These calculated values have been blurred a little, so none is exact

HfZrO4 (Pc), La atom occupying a Hf site beside Ga in place of one Hf atom, an ordered alloy
functional: approximate HSE06
remark: the host may rearrange around Ga_Hf–La_Hf(+1); a lower state of Ga_Hf–La_Hf(+1) may be missing; the host may rearrange around Ga_Hf–La_Hf(0)
+1/0 transition level relative to the CBM (downward): 5.12 eV

polar orthorhombic HfO2, complex of a Sc_Hf substitution and Sr at a Hf site
functional: approximate HSE06
E_C − ε(0/-1): 5.46 eV